# A fitted model's guesses

When C4H12AlN (P21/c) is calculated with ML-r2SCAN+rVV10, the K0 is 8.8 GPa.

When Ti4Rh3Au (Pmmm) is calculated with ML-r²SCAN, the K0 is 187 GPa.

When cubic O₄RhMg₃ (Im-3m, no. 229) is calculated with ML-r²SCAN, the K0 is 184 GPa.

We ran ML-r²SCAN on tetragonal La₄Sn₂C (I4/mmm, no. 139) and found that its K0 is 55 GPa.